Approximate values from a learned model for real and hypothetical materials (not first-principles results).

When the Fe3Si/Si(110) interface, with La segregation is calculated with ML-r²SCAN with HSE06 band edges (remark: this method failed a lab check), the n-type Schottky barrier is 0.30 eV.

We ran ML-r²SCAN+rVV10 on monoclinic Gd(C2O4)Cl·3H2O (P2_1/c, No. 14) and found that its conduction-band effective mass is 9.5 mₑ.